# Surrogate-model predictions for possibly hypothetical materials

ML-r2SCAN predicts that a (1 3 1) slab of Zr6TaN5 (space group C2/m) has an O adsorption energy (r2SCAN) of -2.77 eV.